Estimates for ideal, clean interfaces

* R-3m NaLuS2(10-14)/F-43m ZnSe(100): ML-r2SCAN+rVV10 work of separation (WoS) 0.82 J/m^2
* R-3m Bi(0001)/Immm V3B4(001): ML-r2SCAN+rVV10 work of separation (WoS) 1.82 J/m^2
* Pm-3m Ti3InN(100) on I-42d CdSnAs2(100): ML-r2SCAN+rVV10 (remark: this method failed a lab check: work of separation) work of separation (WoS) 2.19 J/m^2
* Pm-3m SrHg(100)/Cmmm Nb5B6(010): ML-r2SCAN+rVV10 work of separation (WoS) 2.43 J/m^2
* I41/amd Sn(100)/Pmc21 InGaN2(010) [wurtzite (10-10)]: ML-r2SCAN+rVV10 (remark: this method failed a lab check: work of separation) work of separation (WoS) 1.75 J/m^2
* Fm-3m TaN(100)/P63/mmc Tc(10-11): ML-r2SCAN+rVV10 work of separation (WoS) 4.23 J/m^2
* Fm-3m Cu(110) on Pnma SrZrO3(001): ML-r2SCAN+rVV10 (remark: this method failed a lab check: work of separation) work of separation (WoS) 1.19 J/m^2
* P63/mcm Hf5Si3(10-10)/Pm-3m HoRh(110): ML-r2SCAN+rVV10 work of separation (WoS) 3.32 J/m^2